Estimated by a model fitted to DFT

When P63/mmc Zr2InN(0001) on top of R-3m KNdTe2(10-11) is calculated with ML-estimated r2SCAN+rVV10 (remark: this method failed a lab check: work of separation), the work of separation is 1.14 J/m². We ran ML-estimated r2SCAN+rVV10 on Fm-3m Pd(111) on top of P213 PdGa(111) and found that its work of separation is 3.33 J/m². We ran ML-estimated r2SCAN+rVV10 on Pm-3n Nb3Te(111) on top of P4/nmm CaHCl(001) (remark: this method failed a lab check: work of separation) and found that its work of separation is 0.61 J/m². When Cmcm BaPd(010) on Fm-3m Rb2SnCl6(100) is calculated with ML-estimated r2SCAN+rVV10 (remark: this method failed a lab check: work of separation), the work of separation is 1.03 J/m². When I41/amd Sn(110) on top of P63/mmc LaSeF(10-14) is calculated with ML-estimated r2SCAN+rVV10 (remark: this method failed a lab check: work of separation), the work of separation is 0.74 J/m². We ran ML-estimated r2SCAN+rVV10 on P-3m1 Ti2O(0001) on P41212 SiO2(101) (remark: this method failed a lab check: work of separation) and found that its work of separation is 3.51 J/m². When Pm-3m TiRe(100) on top of Cmcm VB(010) is calculated with ML-estimated r2SCAN+rVV10, the work of separation is 9.2 J/m². We ran ML-estimated r2SCAN+rVV10 on Fm-3m Rb2Se(110) on P2/c YTaO4(001) and found that its work of separation is 0.65 J/m². When Cmcm NiB(010) on top of Fm-3m SrS(100) is calculated with ML-estimated r2SCAN+rVV10 (remark: this method failed a lab check: work of separation), the work of separation is 1.01 J/m². When Pm-3m ThRh3(100) on top of Fm-3m Ag(100) is calculated with ML-estimated r2SCAN+rVV10, the work of separation is 3.6 J/m². We ran ML-estimated r2SCAN+rVV10 on Pnma Nb2C(100) on Im-3m Cr(100) and found that its work of separation is 3.45 J/m². When P63/mmc Re(0001) on top of Fm-3m Cs2GeF6(111) is calculated with ML-estimated r2SCAN+rVV10 (remark: this method failed a lab check: work of separation), the work of separation is 0.32 J/m².